| Crystal | Theory | Remark | Work of separation (WoS) [J m⁻²] |
|---|---|---|---|
| film of orthorhombic Ag$_{3}$PSe$_{4}$ (110) on trigonal SiO$_{2}$ (10$\bar{1}$0) | ML-r2SCAN+rVV10 | this method failed a lab check | 0.90 |
| film of trirutile ZnSb$_{2}$O$_{6}$ (100) on tetragonal Sn (110) | ML-r2SCAN+rVV10 | this method failed a lab check | 1.61 |
| film of monoclinic NbAs$_{2}$ (10$\bar{1}$) on trigonal SiO$_{2}$ (10$\bar{1}$0) | ML-r2SCAN+rVV10 | this method failed a lab check | 1.40 |
| film of orthorhombic OsP$_{2}$ (101) on half-Heusler TaRuSb (110) | ML-r2SCAN+rVV10 | this method failed a lab check | 3.36 |